ML-r²SCAN gives Ca3ScAl8 [No. 160] an estimated bandgap energy of 0.0 eV. ML-r²SCAN gives Hf2Zr6Cu5Ni5Pt6 [P4/mmm] an estimated bandgap energy of 0.0 eV. ML-r2SCAN+U predicts that SbPtAsS6 [No. 15] has an estimated bandgap energy of 0.8 eV. ML-r2SCAN+rVV10 predicts that Mg2BeZnTe4 [No. 121] has an estimated bandgap energy of 2.4 eV. ML-r²SCAN predicts that Ti8Nb4In2GaP15 [No. 38] has an estimated bandgap energy of 0.0 eV. ML-r²SCAN predicts that MgMnB24C4 [No. 44] has an estimated bandgap energy of 1.4 eV. ML-r²SCAN predicts that La3Fe6Ni2Sn3 [No. 160] has an estimated bandgap energy of 0.0 eV. ML-r2SCAN+rVV10 gives Te2H2Br4O3 [No. 14] an estimated bandgap energy of 2.8 eV.